compound, symmetry, case, method, ionization potential (IP) [eV]
Sb2TeS2, Pnma, (011) surface, ML-r²SCAN+rVV10, 5.43
TiFeO3(0001) surface, "R-3, No. 148", -, ML-r²SCAN+rVV10, 3.76
RbTaO3(100) surface, "Pm-3m, No. 221", -, ML-r²SCAN+rVV10, 4.36
Na2ZnSe2(100) surface, "Ibam, No. 72", -, ML-r²SCAN+rVV10, 4.70